Learned estimates of DFT results for materials that may not exist (not simulated directly).

Q: What does ML-DFT-r2SCAN give for amorphous Nb82P18 (remark: a learned potential made the glass)?
A: The formation energy is -0.3 eV/atom.

Task: estimate the ML-DFT-r2SCAN result for BaCa4 (C2/m, no. 12).
Answer: shear modulus 7 GPa

Task: estimate the ML-r2SCAN with HSE06 band edges result for IrGa on 4H-SiC(0001) (remark: this method failed a lab check).
Answer: electron barrier 1.6 eV

Q: What does an ML model of a dielectric-dependent hybrid + spin-orbit coupling give for SrTi0.25Ge0.75O3/NaSbO3, (001) orientation, at the in-plane lattice constant of KTaO3 (remark: this method failed a lab check)?
A: The electron barrier from the first layer into the second is -1.8 eV.

Q: What does ML-r2SCAN+rVV10 give for non-crystalline Y2O3-HfO2-Ta2O5 (molar ratio 62.1:27.6:10.3) (remark: a learned potential made the glass)?
A: The formation energy is -3.7 eV/atom.

Q: What does ML-G0W0 with spin-orbit coupling give for BaFe4La (P2_1/c, no. 14)?
A: The estimated band gap is 0.6 eV.

Q: What does ML-DFT-r2SCAN give for AlGeTe (P2_1/c, no. 14)?
A: The bulk modulus is 24 GPa.

Task: estimate the ML-r2SCAN+rVV10 result for the (10-1) surface of BaTiO(TeO3)2 (P21/c).
Answer: ionization energy 5.8 eV

Task: estimate the ML-DFT-r2SCAN result for HgIr2Se6Si (C2/m, no. 12).
Answer: estimated band gap 0.9 eV

Q: What does ML-DFT-r2SCAN give for a-SiO2/a-HfO2 (oxide layer: 75% Ga + 25% Tm) (remark: a learned potential made the glass; this method failed a lab check; the HfO2 is largely crystalline)?
A: The threshold shift is 0.02 V.

Q: What does ML-DFT-r2SCAN give for HfSn3 (Pm-3m, no. 221)?
A: The phonon-limited resistivity at 300 K is 28 μΩ cm.

Task: estimate the ML-DFT-r2SCAN result for a dilute Si impurity in face-centered cubic gold.
Answer: heat of solution from its element 1.0 eV

Task: estimate the ML-r2SCAN+U result for In6Mn25O48 (P-4m2, no. 115).
Answer: shear modulus 63 GPa

Q: What does ML-DD-RSH-CAM give for Ga on Sn's site in SrSnS3 (Pnma) (remark: further charges may be stable)?
A: The transition level above valence band (+1/0) is 0.5 eV.

Task: estimate the ML model of a dielectric-dependent hybrid + spin-orbit coupling result for KNbO3/PbSnO3, (001) orientation, at the in-plane lattice constant of Ba0.5Pb0.5TiO3 (remark: this method failed a lab check).
Answer: electron barrier from the first layer into the second 0.7 eV

Task: estimate the ML-DFT-HSE06 result for the (010) facet of IrSbSe (Pca2_1, no. 29) (from the bulk band edges).
Answer: ionization energy 6.0 eV